README: all listed values are machine-learned estimates of what the stated method would give and should not be cited as calculations or measurements. Some random noise has been added.

System: interstitial Cl next to interstitial Cr in zinc-blende ZnSe (F-43m); functional: ML-predicted HSE06; binding energy E<sub>b</sub> for neutral defects (positive means attraction): 2.25 eV.
What does ML-predicted HSE06 give for the binding energy (positive if they attract) (between neutral defects) of a tin-for-gallium substitution complexed with an interstitial manganese atom in GaN? 0.8 eV.
With the ML-predicted HSE06 functional, the association energy for neutral pair from neutral constituents (positive means attraction) for Bi at the Te position paired with P at the Te position ($\mathrm{Bi_{Te}}$–$\mathrm{P_{Te}}$) in zinc-blende ZnTe works out to 0.4 eV.
In this work, the binding energy (neutral pair from neutral constituents, positive = bound) for interstitial vanadium next to interstitial Zr in rutile SnO2 (P42/mnm) at the ML-predicted HSE06 level is about -0.46 eV.
Q: What is the ML-predicted HSE06 association energy (neutral pair from neutral constituents, > 0 is attractive) for a missing La atom complexed with B incorporated on the La sublattice (VLa–BLa) in hexagonal La2O3 (P-3m1)? A: about 0.7 eV.
ML-predicted HSE06 predicts the complex binding energy (energy cost of separating the pair) for neutral pair from neutral constituents for the vacancy–P complex (Va_As–P_As) in gallium(III) arsenide (GaAs) to be 0.1 eV.
